Estimated by a model fitted to DFT

ML-estimated r2SCAN+rVV10 gives P6/mmm LaZn5(10-10) on P41212 SiO2(100) (remark: this method failed a lab check: work of separation) a work of separation of 2.9 J m-2. ML-estimated r2SCAN+rVV10 predicts that a TaP (101) [I41md]/TiO2 (101) [I41/amd] stack (remark: this method failed a lab check: work of separation) has a work of separation of 1 J m-2. ML-estimated r2SCAN+rVV10 gives a La (001)/Ta2C (0001) stack (remark: this method has passed no lab check, and failed one on pairs that react) a work of separation of 3 J m-2. ML-estimated r2SCAN+rVV10 gives Co(0001) on LiTaO3(11−20) (lithium niobate structure) (remark: this method failed a lab check: a work of adhesion's change between two substrates) a work of separation of 1.6 J m-2. ML-estimated r2SCAN+rVV10 gives F-43m NiMnSb(111) on Fm-3m HoTe(100) a work of separation of 1.6 J m-2. ML-estimated r2SCAN+rVV10 gives P6/mmm ZrB2(0001) on F-43m GaSb(111)A (remark: this method failed a lab check: work of separation) a work of separation of 2.7 J m-2. ML-estimated r2SCAN+rVV10 predicts that a Ra (110) [Im-3m]/CdTe (110) [F-43m] stack (remark: this method failed a lab check: work of separation) has a work of separation of 1.1 J m-2. ML-estimated r2SCAN+rVV10 gives I41/amd Sn(101) on F-43m VFeSb(110) (remark: this method failed a lab check: work of separation) a work of separation of 2 J m-2. ML-estimated r2SCAN+rVV10 gives an Ag3Sn (100) [Pmmn]/Ni (100) [Fm-3m] stack a work of separation of 3 J m-2. ML-estimated r2SCAN+rVV10 gives a ThN (100) [Fm-3m]/CaGe2O5 (10-1) [P-1] stack (remark: this method failed a lab check: work of separation) a work of separation of 3.2 J m-2. ML-estimated r2SCAN+rVV10 gives Fm-3m Al(111) on F-43m TbNiSb(110) (remark: this method failed a lab check: work of separation) a work of separation of 1.8 J m-2. ML-estimated r2SCAN+rVV10 predicts that a Ti3AlC2 (0001) [P63/mmc]/Sn (100) [I41/amd] stack has a work of separation of 3.2 J m-2. ML-estimated r2SCAN+rVV10 gives a V3B4 (001) [Immm]/OsAs2 (010) [Pnnm] stack (remark: this method failed a lab check: work of separation) a work of separation of 3.2 J m-2. ML-estimated r2SCAN+rVV10 predicts that P-6m2 MoP(10-11) on P21/m ZrS3(001) (remark: this method failed a lab check: work of separation) has a work of separation of 1.2 J m-2. ML-estimated r2SCAN+rVV10 predicts that a Co (0001)/Ti2N (110) stack (remark: this method has passed no lab check, and failed one on pairs that react) has a work of separation of 3.6 J m-2. ML-estimated r2SCAN+rVV10 predicts that Fm-3m LaTe(100) on P42/nmc HfO2(001) (remark: this method failed a lab check: work of separation) has a work of separation of 1 J m-2. ML-estimated r2SCAN+rVV10 gives P4/mbm Ta3B2(110) on R-3m Bi(0001) a work of separation of 2.1 J m-2. ML-estimated r2SCAN+rVV10 predicts that P63mc GaN(10-10) on R-3m CdCl2(0001) has a work of separation of 0.3 J m-2. ML-estimated r2SCAN+rVV10 predicts that an YSi2 (10-11) [P6/mmm]/FePt (101) [P4/mmm] stack has a work of separation of 3 J m-2. ML-estimated r2SCAN+rVV10 predicts that a Cr (110)/Zr-terminated SrZrO3 (010) stack (remark: this method failed a lab check: a work of adhesion's change between two substrates) has a work of separation of 1.7 J m-2. ML-estimated r2SCAN+rVV10 predicts that an Al (111)/N-terminated Ta2N (11−21) stack (remark: this method has passed no lab check, and failed one on pairs that react) has a work of separation of 1.9 J m-2. ML-estimated r2SCAN+rVV10 predicts that a V3B2 (201) [P4/mbm]/MgB7 (010) [Imma] stack (remark: this method failed a lab check: work of separation) has a work of separation of 3.4 J m-2. ML-estimated r2SCAN+rVV10 gives a LaPb3 (111) [Pm-3m]/YVO4 (100) [I41/amd] stack (remark: this method failed a lab check: work of separation) a work of separation of 0.9 J m-2. ML-estimated r2SCAN+rVV10 predicts that I4/mcm Mo5Si3(101) on Fm-3m Al(111) has a work of separation of 3.4 J m-2. ML-estimated r2SCAN+rVV10 gives R-3m RbTbS2(10-14) on I41/amd CaCrO4(101) a work of separation of 0.6 J m-2. ML-estimated r2SCAN+rVV10 gives a Ni3C (10-14) [R-3c]/W (110) [Im-3m] stack a work of separation of 4.9 J m-2. ML-estimated r2SCAN+rVV10 gives a ZrAl3 (001) [I4/mmm]/GaAs (100) [F-43m] stack (remark: this method failed a lab check: work of separation) a work of separation of 1.9 J m-2. ML-estimated r2SCAN+rVV10 gives a LaGa2 (10-11) [P6/mmm]/ZrTe (11-20) [P-6m2] stack a work of separation of 1.4 J m-2. ML-estimated r2SCAN+rVV10 predicts that a Ti3AlN (110) [Pm-3m]/TiAl (110) [P4/mmm] stack has a work of separation of 3.4 J m-2. ML-estimated r2SCAN+rVV10 predicts that a Ho (10-10) [P63/mmc]/PdCu3 (100) [Pm-3m] stack has a work of separation of 3.5 J m-2. ML-estimated r2SCAN+rVV10 predicts that a ScSb (100) [Fm-3m]/AlNbO4 (001) [C2/m] stack (remark: this method failed a lab check: work of separation) has a work of separation of 0.5 J m-2. ML-estimated r2SCAN+rVV10 gives F-43m BeS(110) on Fd-3m Si(110) a work of separation of 0.9 J m-2.